Estimates, from a fitted model

Columns: ML-estimated longitudinal sound velocity [km/s]; ML-estimated energy of formation [eV/atom]; ML-estimated bulk modulus B [GPa]; ML-estimated characteristic Debye temperature [kelvin]
K9BaZn2Ag9As8: 3.4 -0.44 32.1 201
Be1 P2 Sn1: 6.1 -0.28 80 441
KInH2CO5: 4.7 -1.64 44.1 353
Zr5Al2.6Si0.4: 5.8 -0.55 107 355
Al1 N1 Zr2: 7.0 -1.22 157 537
Cd1 Cu1 In1 Y3: 4.2 -0.46 65 253
I3 K2 Li1: 2.6 -1.60 13.9 142
K0.75Rb0.25Br: 2.9 -2.03 14.7 157